Machine-learning estimates, not calculations

ML-r2SCAN+rVV10 run on PtAl(111) (P2₁3) on Au(100) (Fm3̄m) finished: work of separation W_sep = 2.9 J/m^2
ML-r2SCAN+rVV10 run on Im-3m Mo(100) on I4/mcm Nb5Si3(100) finished: work of separation W_sep = 4.6 J/m^2
ML-r2SCAN+rVV10 run on ZrS₂(0001) (P3̄m1) on SiC(111)B (F4̄3m) finished: work of separation W_sep = 0.8 J/m^2
ML-r2SCAN+rVV10 run on RbTbSe₂(101̄4) (R3̄m) on GaSb(110) (F4̄3m) finished: work of separation W_sep = 0.4 J/m^2